Crystal & Symmetry & Case & Theory & Remark & Result \\
\hline
MgCdSn2As4 & I-42m & (102) surface & ML-r2SCAN+rVV10 & - & IP 5.2 eV \\
PaBa$_{2}$Sb$_{3}$ & C2/m & - & ML-r2SCAN+rVV10 & - & electron effective mass m* 1.5 m0 \\
Ag$_{2}$EuSiSe$_{4}$ & P2$_{1}$/c & (10$\bar{1}$) facet, from the bulk band edges & ML-r2SCAN+rVV10 & - & IP 4.1 eV \\
largely disordered AgRe gate on a-HfSiO$_{4}$, with 7 O/nm² at the interface & - & - & ML-DFT-r2SCAN & a learned potential made the glass; this method failed a lab check & Φ$_{m}$,eff 5.4 eV \\
P-421m AgYTe2(001) on Pnma SrCaSn(101) & - & - & ML-r2SCAN+rVV10 with HSE06 band edges & - & ΔE$_{v}$ (AgYTe$_{2}$ relative to SrCaSn) -0.8 eV \\
Hg$_{2}$Rb$_{3}$Po$_{3}$H$_{5}$ & P4/mmm & - & ML-DFT-HSE06 & - & estimated band-gap energy 0.7 eV \\
Zn$_{3}$CdSe$_{4}$ & P$\bar{4}$3m & - & ML-HSEsol & - & high-frequency dielectric constant 6.1 \\
In$_{0.875}$Al$_{0.125}$As$_{0.8125}$Sb$_{0.1875}$/MgS$_{1-x}$Te$_{x}$ (x = 0.4375) interface grown on InAs(001) & - & - & ML-HSE06 + SOC & this method failed a lab check & ΔE$_{v}$ (In$_{0.875}$Al$_{0.125}$As$_{0.8125}$Sb$_{0.1875}$ relative to MgS$_{0.5625}$Te$_{0.4375}$) 1.1 eV \\
Mg$_{4}$Se$_{5}$F$_{6}$ & P$\bar{1}$ & - & ML-DFT-HSE06 & - & estimated band-gap energy 1.6 eV \\
amorphous Co48Ba38Si14 oxide & - & - & ML-r2SCAN with HSE06's shift & a learned potential made the glass; this method failed a lab check & estimated optical band gap E$_{g}$ from the Tauc plot 4.0 eV \\
Ta$_{0.43}$Zr$_{0.4}$P$_{0.17}$ glass & - & - & ML-DFT-r2SCAN & a learned potential made the glass & static dielectric constant 19 \\
Ag(111) on MgF2(100) (rutile structure) & - & - & ML-r2SCAN+rVV10 & this method failed a lab check & interfacial work of separation 0.3 J/m² \\